Estimates, from a fitted model

# ML-estimated workfunction [electron volts]; ML-estimated ΔH_f [eV/atom]; ML-estimated characteristic Debye temperature [K]; ML-estimated Vickers hardness [GPa]; ML-estimated coefficient of thermal expansion [ppm/°C]
RbSnCl3: 4.63 -1.59 161 0.439 29.5
CsPbAsSe3: 4.30 -0.61 130 0.59 26.0
Hf0.25Zr0.75C0.98 [Fm-3m]: 4.01 -1.09 653 25.0 7.1
Nb0.6502Ta0.1147B2: 4.52 -0.66 807 28.0 6.5
CaCu [P6_3/mmc]: 2.87 -0.10 239 1.19 23.5
Sr5Pd2: 2.53 -0.38 162 1.13 24.8
Mg2Ti2SiC2: 3.75 -0.52 631 5.5 10.1
PrB5.72Si0.15 [Pm-3m]: 3.11 -0.49 687 23.9 6.1
Nb2GeSe4: 4.59 -0.86 257 3.32 11.6
Na0.97Li0.03O2 [I4/mmm]: 4.58 -0.93 343 1.71 29.4
Er5Mg3: 3.27 -0.10 204 1.27 15.4
Nd0.81Cu0.19B6: 3.22 -0.40 739 25.3 6.6
Co0.99Al0.01: 4.96 -0.02 455 1.47 13.2
Eu0.94Sm0.06: 2.52 -0.08 119 0.239 31.7
Cu3S3F: 5.26 -0.51 280 2.04 16.4
BaGeS2: 4.14 -1.39 224 1.72 13.2
CaSn2As2: 4.08 -0.54 247 2.61 15.0
PdFe0.96Ni0.04O2: 4.83 -1.15 411 7.1 7.1
BaMgTeF: 3.42 -2.41 230 2.48 19.3
GdZn12: 4.19 -0.23 337 3.68 19.6
La0.43Sr0.57B6: 2.61 -0.46 849 30.5 5.4
F: 6.54 -0.22 157 0.52 44.1
Ti3Te4: 4.54 -0.85 234 2.82 14.9
Tl2SnTe4 [R-3m]: 4.83 -0.24 122 0.74 20.0
NaZn2AlSe4: 5.01 -1.04 235 1.99 11.4
BaTe6: 4.71 -0.55 143 0.83 20.5
LuMg3: 3.62 -0.08 302 1.37 18.8
KZnMnCl6: 5.52 -1.55 174 1.20 24.8
TlBi0.19Sb0.81Te2: 4.77 -0.23 162 0.451 20.0
KGa0.2835B5.3865: 3.04 -0.16 810 22.7 10.1
Sr1.85La1.15Mn2O7: 4.08 -2.88 464 8.5 10.8
Sr2.3La0.7Zn2O7: 4.60 -2.43 381 6.0 12.4